Estimates for ideal, clean interfaces

crystal & theory & remark & work of separation [J/m²] \\
\hline
copper dialuminide (110) (I4/mcm)/ScPd$_{3}$(111) (Pm$\bar{3}$m) interface & ML-predicted r2SCAN+rVV10 & - & 3.53 \\
P6222 TaGe2(10-10) on R-3m MgCN2(01-12) & ML-predicted r2SCAN+rVV10 & this method failed a lab check: work of separation & 1.22 \\
Pnma FeB(001) on Im-3 IrP3(100) & ML-predicted r2SCAN+rVV10 & this method failed a lab check: work of separation & 2.73 \\
platinum(100) (Fm$\bar{3}$m)/molybdenum dioxide (100) (P2$_{1}$/c) interface & ML-predicted r2SCAN+rVV10 & - & 2.09 \\
TmNiSb(100) (F$\bar{4}$3m)/cadmium telluride (100) (F$\bar{4}$3m) interface & ML-predicted r2SCAN+rVV10 & - & 1.53 \\
aluminum(111) (Fm$\bar{3}$m)/dimolybdenum nitride (001) (I4$_{1}$/amd) interface & ML-predicted r2SCAN+rVV10 & - & 2.84 \\
ZrRu(110) (Pm$\bar{3}$m)/TaIr$_{3}$(111) (Pm$\bar{3}$m) interface & ML-predicted r2SCAN+rVV10 & - & 5.1 \\
Cmcm YGe(010) on P63/m Si3N4(10-10) & ML-predicted r2SCAN+rVV10 & this method failed a lab check: work of separation & 2.48 \\
vanadium(110)/tungsten monoboride (112) (α-MoB type) & ML-predicted r2SCAN+rVV10 & this method has passed no lab check, and failed one on pairs that react & 5.48 \\
Zr$_{3}$O(0001) (R$\bar{3}$c)/Co$_{2}$MnSi(110) (Fm$\bar{3}$m) interface & ML-predicted r2SCAN+rVV10 & - & 4.18 \\
molybdenum mononitride (10$\bar{1}$0) (P6$_{3}$mc)/tricalcium tungstate (001) (P2$_{1}$/c) interface & ML-predicted r2SCAN+rVV10 & this method failed a lab check: work of separation & 2.44 \\
Pm-3m ZrRu(110) on Fd-3m YRh2(111) & ML-predicted r2SCAN+rVV10 & - & 3.48 \\
potassium(110)/carbon(001) (diamond structure) & ML-predicted r2SCAN+rVV10 & this method failed its lab check & 1 \\
Zr$_{3}$AlN(010) (Cmcm)/LaRh$_{2}$(110) (Fd$\bar{3}$m) interface & ML-predicted r2SCAN+rVV10 & - & 4.07 \\
cobalt(10$\bar{1}$0) (P6$_{3}$/mmc)/Sr$_{2}$Sn(001) (Pnma) interface & ML-predicted r2SCAN+rVV10 & this method failed a lab check: work of separation & 1.97 \\
I-42d AgInSe2(110) on P42/mnm TiO2(101) & ML-predicted r2SCAN+rVV10 & - & 0.44 \\
Pnma ZrGe(001) on C2/m Y2Si2O7(110) & ML-predicted r2SCAN+rVV10 & this method failed a lab check: work of separation & 1.16 \\
nickel monoboride (010) (Cmcm)/scandium digermanide (010) (Cmcm) interface & ML-predicted r2SCAN+rVV10 & - & 2.61 \\
ScPt(110) (Pm$\bar{3}$m)/barium magnesium niobate (11$\bar{2}$0) (P$\bar{3}$m1) interface & ML-predicted r2SCAN+rVV10 & this method failed a lab check: work of separation & 1.76 \\
yttrium phosphide (100) (Fm$\bar{3}$m)/titanium(10$\bar{1}$0) (P6$_{3}$/mmc) interface & ML-predicted r2SCAN+rVV10 & - & 2.46 \\
Fm-3m NdTe(100) on Pm-3m BaSnO3(100) & ML-predicted r2SCAN+rVV10 & this method failed a lab check: work of separation & 1.98 \\
iridium oxide (110) (P4$_{2}$/mnm)/scandium monogermanide (111) (Cmcm) interface & ML-predicted r2SCAN+rVV10 & - & 3.66 \\
V$_{3}$B$_{2}$(110) (P4/mbm)/barium stannate (110) (Pm$\bar{3}$m) interface & ML-predicted r2SCAN+rVV10 & this method failed a lab check: work of separation & 3.96 \\
Fm-3m Rh(100) on Fm-3m CoSi2(110) & ML-predicted r2SCAN+rVV10 & - & 4.83 \\